Cu2HgGeS4 in Pmn21 by ML-r²SCAN -> electronic permittivity 9.7
Rb3CdCl5 in #140 by ML-r2SCAN and r2SCAN+rVV10 -> electronic permittivity 2.56
CrFeO(AlO3) in Pnma by ML-HSE06 -> electronic permittivity 4.50
GaO2 in #15 by ML-r2SCANh -> electronic permittivity 3.15
Cs4Fe3F10 in #64 by ML-r2SCAN+U and HSE06 -> electronic permittivity 2.35
NaCaAsS4 in #40 by ML-PBEsol+U -> electronic permittivity 4.82
HfZr2Ni4Sb4 in #121 by ML-r²SCAN -> electronic permittivity 17.7
Rb2Ca2AsP in #99 by ML-r2SCAN and r2SCAN+rVV10 -> electronic permittivity 5.17
KSb4F13 in #82 by ML-HSE06 -> electronic permittivity 2.53
MnBaO3 in R-3 by ML-HSE06, on the structure from r2SCAN+U -> electronic permittivity 5.00
Mg2SiTe4 in #62 by ML-HSE06 -> electronic permittivity 7.33
Ba2Si2Pd2S9 in #56 by ML-r2SCAN and r2SCAN+rVV10 -> electronic permittivity 6.08
Ca16MnSi7O32 in #1 by ML-r²SCAN -> electronic permittivity 3.22
Cd2As2Te in #17 by ML-HSE06 -> electronic permittivity 10.2
Cu3VO4 in P2/m by ML-HSE06 -> electronic permittivity 6.88
MnCr2CoI2Cl2 in #166 by ML-HSE06 -> electronic permittivity 6.04